# Predictions of a model fitted to DFT

When the Zr5Pb3–Ga2AsP(001) interface is calculated with ML-DFT-r2SCAN, the interfacial energy per unit area (γ_int) is -0.50 J m-2. We ran ML-DFT-r2SCAN on the ZrC–diamond(111) interface and found that its interfacial energy per unit area (γ_int) is 3.56 J m-2. We ran ML-DFT-r2SCAN on ZrAg on CdSe(10-10) and found that its interfacial energy per unit area (γ_int) is -0.62 J m-2. When the ErAs–GaN(10-10) interface is calculated with ML-DFT-r2SCAN, the interfacial energy per unit area (γ_int) is 1.43 J m-2. When the Mo3Os–diamond(110) interface is calculated with ML-DFT-r2SCAN, the interfacial energy per unit area (γ_int) is 3.98 J m-2. We ran ML-DFT-r2SCAN on the TiNi–GaP(001) interface and found that its interfacial energy per unit area (γ_int) is -0.23 J m-2. When the WB2–Ge(001) interface is calculated with ML-DFT-r2SCAN, the interfacial energy per unit area (γ_int) is 1.83 J m-2. When the VIr–BP(110) interface is calculated with ML-DFT-r2SCAN, the interfacial energy per unit area (γ_int) is 1.69 J m-2. We ran ML-DFT-r2SCAN on the CuAl2–In2AsP(110) interface and found that its interfacial energy per unit area (γ_int) is 0.74 J m-2. We ran ML-DFT-r2SCAN on the PtGe2–ZnS(001) interface and found that its interfacial energy per unit area (γ_int) is 1.00 J m-2. We ran ML-DFT-r2SCAN on the ZrSi–β-Ga2O3(010) interface and found that its interfacial energy per unit area (γ_int) is -0.55 J m-2. We ran ML-DFT-r2SCAN on the LaS–GaAs(110) interface and found that its interfacial energy per unit area (γ_int) is 0.53 J m-2. When the Ni2P–AlGaN2(0001) interface is calculated with ML-DFT-r2SCAN, the interfacial energy per unit area (γ_int) is 1.28 J m-2. When the ScPd–CdS(0001) interface is calculated with ML-DFT-r2SCAN, the interfacial energy per unit area (γ_int) is -1.11 J m-2. We ran ML-DFT-r2SCAN on the GdSi–4H-SiC(0001) interface and found that its interfacial energy per unit area (γ_int) is 1.94 J m-2. We ran ML-DFT-r2SCAN on the ScZn12–SiGe(110) interface and found that its interfacial energy per unit area (γ_int) is 0.80 J m-2. When the FePt–Si(111) interface, with segregated Au is calculated with ML-DFT-r2SCAN, the interfacial energy per unit area (γ_int) is 0.10 J m-2. When the LaPt2–InP(001) interface is calculated with ML-DFT-r2SCAN, the interfacial energy per unit area (γ_int) is -0.01 J m-2. When the ScGe–CdS(0001) interface is calculated with ML-DFT-r2SCAN, the interfacial energy per unit area (γ_int) is -1.71 J m-2. When Be5Au on GaN(10-10) is calculated with ML-DFT-r2SCAN, the interfacial energy per unit area (γ_int) is -0.12 J m-2. When the SrSi–GaP(110) interface is calculated with ML-DFT-r2SCAN, the interfacial energy per unit area (γ_int) is -0.29 J m-2. When the LuB2–GaN(0001) interface is calculated with ML-DFT-r2SCAN, the interfacial energy per unit area (γ_int) is -0.18 J m-2. We ran ML-DFT-r2SCAN on La2Ni3 on Si(001), with segregated Al and found that its interfacial energy per unit area (γ_int) is -1.01 J m-2. We ran ML-DFT-r2SCAN on the BaSi6–AlN(0001) interface and found that its interfacial energy per unit area (γ_int) is 1.23 J m-2. When NiP3 on GaN(10-10) is calculated with ML-DFT-r2SCAN, the interfacial energy per unit area (γ_int) is 1.56 J m-2. When the RhGe–Si(001) interface, with segregated S is calculated with ML-DFT-r2SCAN, the interfacial energy per unit area (γ_int) is 0.48 J m-2. When RuGa on AlGaN2(000-1) is calculated with ML-DFT-r2SCAN, the interfacial energy per unit area (γ_int) is 2.17 J m-2. We ran ML-DFT-r2SCAN on Sb on GaAs(001) and found that its interfacial energy per unit area (γ_int) is 0.61 J m-2. When the MgLa–BAs(110) interface is calculated with ML-DFT-r2SCAN, the interfacial energy per unit area (γ_int) is -1.62 J m-2. We ran ML-DFT-r2SCAN on the Mo3Si–InP(110) interface and found that its interfacial energy per unit area (γ_int) is 1.37 J m-2. When the YRh5–β-Ga2O3(001) interface is calculated with ML-DFT-r2SCAN, the interfacial energy per unit area (γ_int) is -0.09 J m-2. When the Nb3Ga–Ge(001) interface is calculated with ML-DFT-r2SCAN, the interfacial energy per unit area (γ_int) is 0.52 J m-2.